Task: estimate the ML-r2SCAN result for tetragonal SrGe4O9 (P4_2/mnm, No. 136).
Answer: electron-polaron mass m_pol 0.5 mₑ

Q: What does ML-r2SCAN give for orthorhombic Ca8In2GeP6 (I222, No. 23)?
A: The electron-polaron mass m_pol is 0.7 mₑ.

Task: estimate the ML-r2SCAN result for Gd2SbO2 (Cmce).
Answer: electron-polaron mass m_pol 0.9 mₑ

Task: estimate the ML-r2SCAN result for tetragonal AgCNH2S2 (I-42d, No. 122).
Answer: electron-polaron mass m_pol 1.3 mₑ

Q: What does ML-r²SCAN+rVV10 and r²SCAN give for trigonal Y3SeBr7 (P3m1, No. 156)?
A: The electron-polaron mass m_pol is 2.5 mₑ.

Q: What does ML-r2SCAN give for orthorhombic Ba4Y7BiF32 (Fmm2, No. 42)?
A: The electron-polaron mass m_pol is 14 mₑ.

Q: What does ML-r2SCAN give for monoclinic Ag2Ta4O11 (P2/m, No. 10)?
A: The electron-polaron mass m_pol is 1.9 mₑ.

Q: What does ML-r2SCAN give for rhombohedral In3CrO6 (R-3, No. 148)?
A: The electron-polaron mass m_pol is 0.34 mₑ.

Task: estimate the ML-r2SCAN result for monoclinic BaTeW3O12 (C2/c, No. 15).
Answer: electron-polaron mass m_pol 9 mₑ

Q: What does ML-r²SCAN+rVV10 and r²SCAN give for triclinic PtC3NH4I (P-1, No. 2)?
A: The electron-polaron mass m_pol is 2.4 mₑ.

Task: estimate the ML-r2SCAN result for tuite (Ca3(PO4)2).
Answer: electron-polaron mass m_pol 4 mₑ

Q: What does ML-r2SCAN give for Ba3Zn6Si4WO20 (C2/m)?
A: The electron-polaron mass m_pol is 3.3 mₑ.

Q: What does ML-r2SCAN give for hexagonal Li4MgN2 (P6_3mc, No. 186)?
A: The electron-polaron mass m_pol is 0.4 mₑ.

Q: What does ML-r2SCAN give for HgZn7Se8 (F-43m)?
A: The electron-polaron mass m_pol is 0.11 mₑ.

Q: What does ML-r²SCAN+rVV10 and r²SCAN give for monoclinic Np3SnBr11 (Cm, No. 8)?
A: The electron-polaron mass m_pol is 7 mₑ.

Q: What does ML-r²SCAN+rVV10 and r²SCAN give for Ba2AcAlS5 (Fmm2)?
A: The electron-polaron mass m_pol is 0.9 mₑ.

Task: estimate the ML-r2SCAN result for monoclinic Cu2SbSiSeS3 (Cm, No. 8).
Answer: electron-polaron mass m_pol 0.8 mₑ

Q: What does ML-r²SCAN+rVV10 and r²SCAN give for tetragonal Sr2TeF2 (I4/mmm, No. 139)?
A: The electron-polaron mass m_pol is 1.8 mₑ.

Q: What does ML-r2SCAN give for monoclinic Ca2Si3O8 (C2/m, No. 12)?
A: The electron-polaron mass m_pol is 0.8 mₑ.

Task: estimate the ML-r²SCAN+rVV10 and r²SCAN result for monoclinic KCaPSe4 (P2_1/m, No. 11).
Answer: electron-polaron mass m_pol 1.1 mₑ

Task: estimate the ML-r²SCAN+rVV10 and r²SCAN result for orthorhombic Pb2ScAlTe5 (Cmc2_1, No. 36).
Answer: electron-polaron mass m_pol 0.5 mₑ

Q: What does ML-r²SCAN+rVV10 and r²SCAN give for monoclinic SrCaMg2Te4 (Cm, No. 8)?
A: The electron-polaron mass m_pol is 0.6 mₑ.

Q: What does ML-r2SCAN give for orthorhombic LiV3O8 (Ibam, No. 72)?
A: The electron-polaron mass m_pol is 6 mₑ.

Task: estimate the ML-r²SCAN+rVV10 and r²SCAN result for rhombohedral Bi2Te2S (R-3m, No. 166).
Answer: electron-polaron mass m_pol 0.12 mₑ